Compound; Space group; Method; Result
yttrium tantalate (001)/indium arsenide (110) heterojunction, fit 2; -; ML-r²SCAN+rVV10 with HSE06 band edges; valence band discontinuity ΔE_v (positive if higher in the film) -3.5 eV
TaPd6In; P-4; ML-DFT (r2SCAN); intraband plasma frequency 2.5 eV